About these data: all values are estimated by a machine-learned model of the named method and are neither calculated nor measured. Some random noise has been added.

The relaxed interfacial work of separation for a layer of W(110) on a substrate of LaAlO3(10-14) (rhombohedral perovskite type) with S at a coverage of 0.42 ML sandwiched between them (remark: this method failed a lab check: a work of adhesion's change between two substrates), according to estimated r2SCAN+rVV10, is 0.5 J/m^2.
The entry for Ta(110) in contact with TiAl-terminated Ti3AlN(001) (antiperovskite type) across an interface containing O at a coverage of 0.67 ML (remark: this method has passed no lab check, and failed one on pairs that react) records the estimated r2SCAN+rVV10 relaxed adhesion energy (work per area to split the interface, minimized over which surface keeps the impurity) as 2.3 J/m^2.
Evaluating the relaxed work of adhesion for the Li(110)-on-B-terminated TiB2(0001) (aluminium diboride type) interface carrying O at an areal density of 11.4 nm^-2 (remark: this method has passed no lab check, and failed one on pairs that react) with estimated r2SCAN+rVV10 gives about 0.5 J/m^2.
Estimated r2SCAN+rVV10 puts the relaxed separation energy per unit area for Pb(111) deposited over C impurities at 1.1e15 cm⁻² on MoSi2(001) (molybdenum disilicide type) (remark: this method has passed no lab check, and failed one on pairs that react) at 0.79 J/m^2.
Result for Pb(111) in contact with AlPO4(10-12) (berlinite type) across an interface containing Cl at 3/4 monolayer coverage (remark: not checked against measurements), estimated r2SCAN meta-GGA level, relaxed separation energy per unit area: 0.05 J/m^2.
The value we adopt for the estimated r2SCAN meta-GGA work of separation after relaxation of In(101) on HfO2(-111) (baddeleyite structure) with Zr impurities at 1.1e15 cm⁻² where the two meet (remark: not checked against measurements) is about 2.0 J/m^2.
